ML estimates for possibly hypothetical materials (not first-principles results):

[ML-r2SCAN] RhAg4Ga (Amm2): hydrostatic bulk modulus = 121 GPa
[ML-r2SCAN] Zr2Ge (P4/nmm): hydrostatic bulk modulus = 123 GPa
[ML-r2SCAN+rVV10] BaCu4P10 (R3m): hydrostatic bulk modulus = 74 GPa
[ML-r2SCAN+rVV10] ScBi3S6 (P21/m): hydrostatic bulk modulus = 45 GPa